Ca4P2O (001)/AgI (100)
functional: ML-r2SCAN+rVV10 with HSE06 band edges
valence offset (film less substrate): 0.71 eV

Y5Sn3 deposited on AlN (10-10)
functional: ML-r2SCAN with HSE06 band edges
remark: this method failed a lab check
electron barrier: 2.34 eV

Mg2Pt3O8 (space group P63mc), (10-10) surface
functional: ML-r2SCAN
adsorption energy of H by r2SCAN: -1.49 eV

BaNb3Ga12Pd6 (space group I41md)
functional: ML-r2SCAN
formation energy: -0.50 eV/atom